Rough figures, taken from calculations and perturbed at random

- m-hafnium oxide, nitrogen–titanium defect pair (N_{O}–Ti_{Hf}): approximate HSE (remark: the host may rearrange around N_O–Ti_Hf(+5); the host may rearrange around N_O(+6); N_O(+6) may not be converged) binding energy of the complex for Fermi level at the host's own trapped hole's level (isolated defects minus complex) 0.77 eV